Machine-learning estimates, not calculations

Calculations on a film of hexagonal titanium(0001) on L-Mg2NF(001) with estimated r²SCAN+rVV10 (remark: this method failed a lab check: work of separation) yield a separation work of 2 J/m².
With estimated r²SCAN+rVV10, we obtain for a film of tetragonal Hf2Ge(101) on cubic calcium selenide (100) (remark: this method failed a lab check: work of separation) a separation work of 1.06 J/m².
Calculations on a film of monoclinic Pt6Si5(001) on tin selenide (100) [Pnma] with estimated r²SCAN+rVV10 (remark: this method failed a lab check: work of separation) yield a separation work of 1.11 J/m².
Calculations on a film of bcc cesium(100) on cubic magnesium selenide (100) with estimated r²SCAN+rVV10 (remark: this method failed a lab check: work of separation) yield a separation work of 0.49 J/m².